Values estimated by a neural network for materials that may not exist.

cubic TiRu(100) deposited on tetragonal MoO$_{2}$(001) by ML-r2SCAN+rVV10 (remark: this method failed a lab check) → ideal work of separation (W$_{sep}$) 4.3 J/m²
rhombohedral LaCuO$_{3}$(11$\bar{2}$0) deposited on cubic Bi$_{12}$SiO$_{20}$(110) by ML-r2SCAN+rVV10 (remark: this method failed a lab check) → ideal work of separation (W$_{sep}$) 1.0 J/m²
Pm-3m Pd3Sn(100) on Ia-3 Y2O3(110) by ML-r2SCAN+rVV10 (remark: this method failed a lab check) → ideal work of separation (W$_{sep}$) 1.4 J/m²
P63/mmc WS2(0001) on Pnna GeAsSe(001) by ML-r2SCAN+rVV10 (remark: this method failed a lab check) → ideal work of separation (W$_{sep}$) 0.3 J/m²
cubic NbIr$_{3}$(100) deposited on monoclinic Al$_{2}$O$_{3}$(100) by ML-r2SCAN+rVV10 (remark: this method failed a lab check) → ideal work of separation (W$_{sep}$) 1.3 J/m²
orthorhombic ZrSi$_{2}$(010) deposited on orthorhombic BaNb$_{2}$O$_{6}$(021) by ML-r2SCAN+rVV10 (remark: this method failed a lab check) → ideal work of separation (W$_{sep}$) 1.4 J/m²
Fm-3m SrO(100) on P-3m1 SnSe2(0001) by ML-r2SCAN+rVV10 (remark: this method failed a lab check) → ideal work of separation (W$_{sep}$) 0.4 J/m²
cubic RbCl(100) deposited on tetragonal TiAlN$_{2}$(001) [rock salt (100)] by ML-r2SCAN+rVV10 (remark: this method failed a lab check) → ideal work of separation (W$_{sep}$) 0.5 J/m²
TiSi$_{2}$(021) [Cmcm] deposited on trigonal Si$_{3}$N$_{4}$(10$\bar{1}$0) by ML-r2SCAN+rVV10 (remark: this method failed a lab check) → ideal work of separation (W$_{sep}$) 2.3 J/m²
I4/mmm SrGa4(101) on P42/mnm NiF2(100) by ML-r2SCAN+rVV10 (remark: this method failed a lab check) → ideal work of separation (W$_{sep}$) 1.2 J/m²
cubic MgAg(100) deposited on hexagonal MoSe$_{2}$(0001) by ML-r2SCAN+rVV10 (remark: this method failed a lab check) → ideal work of separation (W$_{sep}$) 0.7 J/m²
P6/mmm ZrB2(0001) on Imma Zn2SnO4(001) [spinel (100)] by ML-r2SCAN+rVV10 (remark: this method failed a lab check) → ideal work of separation (W$_{sep}$) 3.8 J/m²